1. amorphous P20Se20S60: ML-r2SCAN+D3 (remark: a learned potential made the glass) formation energy -0.10 eV/atom
2. LaPtSn2 (space group Cmcm), (113) surface: ML-r2SCAN+rVV10 surface energy 0.99 J/m2
3. monoclinic Ag2Cu2PaSe4 (space group No. 12): ML-r2SCAN+rVV10 mean electron effective mass 2.19 m_e
4. orthorhombic BaO4RbSb (space group No. 19), at 300 K: ML-r2SCAN meta-GGA isotopically pure lattice thermal conductivity 0.84 W/(m K)
5. F-43m BeTe(110) on P63/mmc Hf(0001): ML-r2SCAN+rVV10 (remark: this method failed a lab check) work of separation 2.00 J/m²
6. a-Si0.71Mg0.17La0.07Y0.05OxNy (N/(N+O) = 0.06): an ML model of a learned potential density 2.88 g/cm³
7. HgZnTe2 (space group R3m), Zn and Hg on each other's sites, charge: 0: ML-r2SCAN+rVV10 energy to exchange two nearby atoms -0.02 eV
8. tetragonal BaF4Sr (space group No. 141): ML-r2SCAN meta-GGA (remark: without LO-TO splitting) highest zone-center phonon frequency 329 cm-1